ML estimates for known or invented materials (not first-principles results).

With ML-hybrid DFT (HSE06), we obtain for CsErZnSe3 (space group P1) an electronic polarisability of 24 Å³ per formula unit.
Calculations on YScC2O3 (space group Pm) with ML-DFT (r2SCAN) yield an electronic polarisability of 12 Å³ per formula unit.
With ML-hybrid DFT (HSE06), we obtain for As2Na2Si (space group Ibam) an electronic polarisability of 19 Å³ per formula unit.
Calculations on O7SSi2 (space group Pmn21) with ML-hybrid DFT (HSE06) yield an electronic polarisability of 9 Å³ per formula unit.
With ML-hybrid DFT (HSE06), we obtain for BaO5Ti2 (space group Cmcm) an electronic polarisability of 14 Å³ per formula unit.
Calculations on AgAl(SO4)2 (space group P-3m1) with ML-hybrid DFT (HSE06) yield an electronic polarisability of 12 Å³ per formula unit.
Calculations on Mg2O5W (space group C2) with ML-DFT (r2SCAN) yield an electronic polarisability of 11 Å³ per formula unit.
Calculations on La3Zn3H32C22O18 (space group C2221) with ML-r2SCAN+U and HSE06 yield an electronic polarisability of 59 Å³ per formula unit.
Calculations on B5O10YZn (space group P2/c) with ML-DFT (r2SCAN) yield an electronic polarisability of 15 Å³ per formula unit.
With ML-DFT (r2SCAN), we obtain for LaAl2O4F (space group Pbca) an electronic polarisability of 10 Å³ per formula unit.
Calculations on Rb6Se7Si2 (space group P21/c) with ML-hybrid DFT (HSE06) yield an electronic polarisability of 53 Å³ per formula unit.
Calculations on SrCa2Sb2 (space group P-3m1) with ML-hybrid DFT (HSE06) yield an electronic polarisability of 29 Å³ per formula unit.
Calculations on CaF4Pb (space group P4/mmm) with ML-hybrid DFT (HSE06) yield an electronic polarisability of 8 Å³ per formula unit.
With ML-r2SCAN+U and HSE06, we obtain for CrF4Li (space group P21/c) an electronic polarisability of 4.7 Å³ per formula unit.
With ML-r2SCAN and r2SCAN+rVV10, we obtain for In4S7Sr (space group Pmmn) an electronic polarisability of 44 Å³ per formula unit.
Calculations on KTa(BO3)2 (space group R-3) with ML-DFT (r2SCAN) yield an electronic polarisability of 13 Å³ per formula unit.
With ML-r2SCAN and r2SCAN+rVV10, we obtain for Be4S5Se5 (space group P21/m) an electronic polarisability of 46 Å³ per formula unit.
With ML-r2SCAN and r2SCAN+rVV10, we obtain for Sc2O2S (space group R-3m) an electronic polarisability of 10 Å³ per formula unit.
With ML-hybrid DFT (HSE06), we obtain for Hg3La2Rb2S8 (space group P-1) an electronic polarisability of 52 Å³ per formula unit.
Calculations on Ta2GeSb2O12 (space group P21/m) with ML-hybrid DFT (HSE06) yield an electronic polarisability of 25 Å³ per formula unit.
Calculations on B4InNa3O9 (space group P21/m) with ML-DFT (r2SCAN) yield an electronic polarisability of 15 Å³ per formula unit.
Calculations on F4GaNa (space group P3112) with ML-r2SCAN+U and HSE06 yield an electronic polarisability of 4.3 Å³ per formula unit.
Calculations on O6SiSr2Ti (space group P21) with ML-hybrid DFT (HSE06) yield an electronic polarisability of 14 Å³ per formula unit.
Calculations on BF4Pd (space group Pmn21) with ML-hybrid DFT (HSE06) yield an electronic polarisability of 7 Å³ per formula unit.